Estimated by a model fitted to DFT

ML-estimated r2SCAN+rVV10 predicts that LuIr2(110) (Fd-3m) on NdMg2(110) (Fd-3m) has a work of separation of 3.65 J/m².
ML-estimated r2SCAN+rVV10 predicts that P4/nmm BaHfN2(001) on Pnma Mg2SiO4(101) has a work of separation of 1.71 J/m².
ML-estimated r2SCAN+rVV10 gives Cu2ZnGeS4(001) (I-42m) on BaO2(001) (I4/mmm) a work of separation of 0.6 J/m².
ML-estimated r2SCAN+rVV10 predicts that P63/mmc Cd(0001) on P-3m1 AgScSe2(0001) (remark: this method failed a lab check: work of separation) has a work of separation of 1.19 J/m².
ML-estimated r2SCAN+rVV10 predicts that Ti2C(100) (Fd-3m) on LaCd(100) (Pm-3m) has a work of separation of 2.03 J/m².
ML-estimated r2SCAN+rVV10 gives Imm2 Cu2SnTe3(121) on P212121 BaGeO3(001) (remark: this method failed a lab check: work of separation) a work of separation of 0.59 J/m².
ML-estimated r2SCAN+rVV10 gives CoAl(110) (Pm-3m) on Co2Si(100) (Pnma) a work of separation of 4.12 J/m².
ML-estimated r2SCAN+rVV10 predicts that ZrOS(100) (P2_13) on GaAs(110) (F-43m) has a work of separation of 0.94 J/m².
ML-estimated r2SCAN+rVV10 gives Pnma Pt2Ge3(100) on I-42d AgInSe2(101) (remark: this method failed a lab check: work of separation) a work of separation of 1.41 J/m².
ML-estimated r2SCAN+rVV10 predicts that SrGeTeO6(0001) (P312) on BN(0001) (P6_3/mmc) has a work of separation of 0.32 J/m².
ML-estimated r2SCAN+rVV10 predicts that MoO2(10-1) (P2_1/c) on Nb5Ge3(101) (I4/mcm) has a work of separation of 2.95 J/m².
ML-estimated r2SCAN+rVV10 gives V(110) on top of PbWO4(001) (remark: this method failed a lab check: a work of adhesion's change between two substrates) a work of separation of 2.58 J/m².